bilayer VPS3 by ML-r²SCAN+rVV10 (remark: this method failed a lab check) → work of adhesion 0.26 J m⁻²
Ba2ScF8 [C2/m] by ML-r2SCAN meta-GGA → static k value 11